CaTiO3 (space group R-3m) by ML-DFT (r2SCAN) → electron effective mass 1.34 electron masses
HfW7Te12 (space group P-31m), (10-12) surface by ML-DFT (r2SCAN) → surface energy 0.33 J/m²
SrH10C8O12 (space group P-1, triclinic) by ML-hybrid DFT (HSE06) → estimated band gap 4.26 eV
monoclinic ZnWO4 by ML-DFT (r2SCAN) (remark: without LO-TO splitting) → highest zone-center phonon 895 cm⁻¹